Rough figures, taken from calculations and perturbed at random

crystal; space group; system; functional; remark; result
monoclinic zirconium(IV) oxide; P21/c; tantalum-on-zirconium substitution complexed with a gallium-on-zirconium substitution; approximate HSE; -; binding energy of the complex ((Ga_Zr–Ta_Zr)⁰ from Ga_Zr⁻ + Ta_Zr⁺, energy cost of separating the pair) 0.38 eV
HfO2 (hafnium(IV) oxide); P21/c; nickel diffusing interstitially, monoclinic, q = +2; approximate r²SCAN; "At the highest saddle the closed shell isn't the lowest electronic state; If the spin changes on the way, to 2 unpaired electrons, the barrier in r2SCAN could be as low as 3.27 eV; If the spin changes on the way, to 2 unpaired electrons, the barrier in HSE06 could be as low as 3.10 eV"; migration barrier in the (1 0 0) plane 4.33 eV
BN (boron nitride); F-43m; cobalt diffusing interstitially, zinc-blende, q = 0, unpaired electrons: 1; approximate r²SCAN; -; E_mig for 3D diffusion 0.78 eV
zircon-type hafnium(IV) silicate; -; silicon-on-hafnium antisite defect complexed with a silicon-on-hafnium antisite defect; approximate HSE; -; binding energy of the complex (neutral defects, energy cost of separating the pair) 1.19 eV
quartz (silicon(IV) oxide); P3221; hydrogen interstitial complexed with a gallium-on-silicon substitution; approximate HSE; -; binding energy of the complex (Fermi energy at the conduction band edge, energy cost of separating the pair) -1.01 eV
Si (elemental silicon); -; phosphorus on a lattice site complexed with phosphorus on a lattice site; approximate HSE; -; binding energy of the complex ((P_Si–P_Si)⁰ from P_Si⁺ + P_Si⁺ + 2 e⁻, energy cost of separating the pair) -0.07 eV
TiO2 (titanium(IV) oxide); P42/mnm; potassium diffusing interstitially, rutile, q = +1; approximate HSE; -; migration barrier along [0 0 1] 1.44 eV
HfZrO4; Pc; Sr on Hf's site next to W on Hf's site, an ordered alloy; approximate HSE; -; binding energy of the complex ((Sr_Hf–W_Hf)⁰ from Sr_Hf²⁻ + W_Hf²⁺, energy cost of separating the pair) 0.69 eV
theta-aluminum(III) oxide; C2/m; hydrogen interstitial complexed with a hydrogen interstitial; approximate HSE; -; binding energy of the complex ((H_i–H_i)²⁺ from H_i⁺ + H_i⁺, energy cost of separating the pair) -0.36 eV
Si2N2O (disilicon dinitride oxide); Cmc21; nitrogen-on-oxygen antisite defect complexed with a boron-on-silicon substitution; approximate HSE; -; binding energy of the complex ((B_Si–N_O)⁰ from B_Si⁰ + N_O⁰, energy cost of separating the pair) 0.36 eV
wurtzite GaN; P63mc; S on N's site next to interstitial F; approximate HSE; F_i can rearrange into a lower defect; binding energy of the complex (neutral defects, energy cost of separating the pair) 2.77 eV
Ga2O3 (gallium sesquioxide); C2/m; vacancy-assisted diffusion of substitutional magnesium on gallium sites, β-phase, q = -4; approximate HSE; The guest and the vacancy have formal charges of one sign, so they may repel, and be kept together only by the definition; migration barrier along [0 1 0] 1.78 eV
2H-WS2; P63/mmc; N on S's site next to N on S's site; approximate HSE; N_S–N_S(-1) has its parts in two layers; (0/-) charge transition level above the VBM 0 eV
ZrSiO4 (zirconium(IV) silicate); I41/amd; vacancy-assisted diffusion of substitutional sulfur on oxygen sites, zircon-type, q = 0; approximate r²SCAN; At the highest saddle the closed shell isn't the lowest electronic state; E_mig for 3D diffusion 4.27 eV
4H-SiC; P63mc; As on Si's site next to Mg on Si's site; approximate HSE; -; binding energy of the complex ((As_Si–Mg_Si)⁻ from As_Si⁺ + Mg_Si²⁻, energy cost of separating the pair) 0.64 eV
InGaZnO4; P2/m; Zn on Ga's site next to a vacancy of Ga, an ordered alloy; approximate HSE; "Zn_Ga–v_Ga(-4) may not be converged; v_Ga can rearrange into a lower defect"; binding energy of the complex ((Zn_Ga–V_Ga)⁴⁻ from Zn_Ga⁻ + V_Ga³⁻, energy cost of separating the pair) -1.75 eV
MgO (magnesium monoxide); -; vacancy-assisted diffusion of substitutional nitrogen on oxygen sites, q = +1; approximate r²SCAN; -; E_mig for 3D diffusion 2.07 eV
zinc-blende SiGe; F-43m; P on Si's site next to Sn on Ge's site, an ordered alloy; approximate HSE; "P_Si–Sn_Ge(+1) can rearrange into a lower defect; P_Si(+1) can rearrange into a lower defect; Sn_Ge(0) can rearrange into a lower defect"; binding energy of the complex (neutral defects, energy cost of separating the pair) 0.12 eV
AlN (aluminium nitride); -; silicon-on-aluminum substitution complexed with a hafnium-on-aluminum substitution; approximate HSE; -; binding energy of the complex ((Hf_Al–Si_Al)⁻ from Hf_Al⁻ + Si_Al⁺ + e⁻, energy cost of separating the pair) 1.47 eV
cubic calcium difluoride; -; hydrogen interstitial complexed with an oxygen-on-fluorine substitution; approximate HSE; -; (2+/+) charge transition level above the VBM 1.12 eV
ZnO (zinc monoxide); -; nitrogen-on-oxygen substitution complexed with a gallium-on-zinc substitution; approximate HSE; -; (+/0) charge transition level above the VBM 0.9 eV
rutile germanium(IV) oxide; -; arsenic-on-germanium substitution complexed with an aluminum-on-germanium substitution; approximate HSE; at or just beyond a band edge in HSE06; (0/2-) charge transition level above the VBM 3.02 eV
Co; P63/mmc; Au migration by the vacancy mechanism, hcp, on Co's site, paired with a vacancy of Co; approximate r²SCAN; -; E_mig for 3D diffusion 0.98 eV
MoS2 (moly disulfide); P63/mmc; hafnium diffusing interstitially, bulk 2H, q = 0; approximate r²SCAN; "In r2SCAN a form with the displaced host atom further from the guest, or the host further rearranged, lies up to 0.3 eV below the lowest compact form; If the spin changes on the way, to 2 unpaired electrons, the barrier in r2SCAN could be as low as 1.14 eV"; migration barrier in the (0 0 1) plane 1.44 eV
cubic scandium sesquioxide; Ia-3; zirconium-on-scandium substitution complexed with a zirconium-on-scandium substitution; approximate HSE; -; (-/2-) charge transition level above the VBM 5.76 eV